Estimates, from a fitted model

# ML-estimated band-gap energy [electronvolts]; ML-estimated formation enthalpy [eV/atom]; ML-estimated Young's modulus [GPa]; ML-estimated average atomic volume [Å³]; ML-estimated Debye temperature [K]
Hg1.7Ni0.3O is 1.34 -0.43 40.8 18.62 141
ClIrP is 1.69 -0.73 128 17.94 302
In0.95Ga0.05CuSe2 is 1.04 -0.52 60 24.2 225
TbAgS2 is 2.24 -1.53 66 22.3 235
RbTa2S10F is 1.90 -0.94 30.7 23.7 194
Rb2PdSe10 is 1.47 -0.43 22.9 29.0 157
SrCdSnSe4 is 2.08 -1.03 42.2 29.1 188
Sn0.2Ge0.8Se is 1.01 -0.32 40.8 24.1 207
Cs2OsCl6 is 1.73 -1.49 15.6 29.6 126
Ba2InSbS5 [Cmc2_1] is 2.45 -1.40 54 26.9 228
SrCdGeSe4 is 2.45 -1.02 45.4 27.6 203
Eu2CaGe2S6O is 2.27 -1.71 60 23.2 265
YScAl2O6 is 6.38 -3.72 284 10.15 716
Tb0.4Ga0.365Al0.135PIn0.1 is 1.35 -0.95 108 21.2 343
Y2PbGeSe6 is 1.43 -1.24 56 26.0 209
AuY5Te8 is 0.73 -1.41 57 31.2 195